Surrogate-model predictions

Task: estimate the ML-estimated r²SCAN+rVV10 result for P63/mmc MoS2(0001) on P63/mmc Na3Sb(0001).
Answer: W_sep 0.48 J m⁻²

Task: estimate the ML-estimated r²SCAN+rVV10 result for the P6/mmm AlB2(10-12)/F-43m NiMnSb(111) interface.
Answer: W_sep 3.08 J m⁻²

Task: estimate the ML-estimated r²SCAN+rVV10 result for Cmc21 Ca3Ti2O7(100) on I41/a BaWO4(112).
Answer: W_sep 0.95 J m⁻²

Task: estimate the ML-estimated r²SCAN+rVV10 result for the P6_3/mmc Be(0001)/P312 SrGeTeO6(0001) interface (remark: this method failed a lab check: work of separation).
Answer: W_sep 0.45 J m⁻²

Q: What does ML-estimated r²SCAN+rVV10 give for the Pm-3n V3Sb(110)/Fd-3m SrPd2(110) interface?
A: The W_sep is 3.64 J m⁻².

Task: estimate the ML-estimated r²SCAN+rVV10 result for La(001) on N-ended Ta2N(0001) (ε-Fe2N structure) (remark: this method has passed no lab check, and failed one on pairs that react).
Answer: W_sep 3.03 J m⁻²

Q: What does ML-estimated r²SCAN+rVV10 give for the Fd-3m LaMg2(111)/P4_2/mnm MgF2(101) interface (remark: this method failed a lab check: work of separation)?
A: The W_sep is 0.7 J m⁻².

Task: estimate the ML-estimated r²SCAN+rVV10 result for R-3m PtCoO2(0001) on P3121 GeO2(10-10) (remark: this method failed a lab check: work of separation).
Answer: W_sep 4.55 J m⁻²